{"compound": "amorphous Te19.6Al8.4P5.7O66.2", "method": "ML-r2SCAN+rVV10", "remark": "a learned potential made the glass", "Young's modulus [GPa]": 52.3}
{"compound": "(001)-oriented Li4HP5O15 surface", "space_group": "P-1", "system": "from the bulk band edges", "method": "ML-r2SCAN", "ionization energy [eV]": 8.04}
{"compound": "amorphous Ti49Ta28Al23 oxide", "method": "ML-r2SCAN with HSE06's shift", "remark": "a learned potential made the glass; this method failed a lab check", "predicted Tauc gap [eV]": 4.23}
{"compound": "amorphous Si19.2La11.9Al5.1O63.8", "method": "ML-r2SCAN", "remark": "a learned potential made the glass", "predicted gap with tail states [eV]": 4.50}
{"compound": "Ru3Cr–a-HfO2 interface", "method": "ML-r2SCAN", "remark": "a learned potential made the glass; this method failed a lab check", "effective work function [eV]": 4.25}
{"compound": "Hf3Ti2P10O30F10", "space_group": "Cmce", "method": "ML-r2SCAN+rVV10", "hole mass [m_e]": 5.5}
{"compound": "YPt3 on ZnO(000-1)", "method": "ML-r2SCAN with HSE06 band edges", "remark": "this method failed a lab check", "electron barrier [eV]": 0.05}
{"compound": "amorphous Al21.5P10.2Si3.5O64.8", "method": "ML-r2SCAN+rVV10", "remark": "a learned potential made the glass", "Young's modulus [GPa]": 92}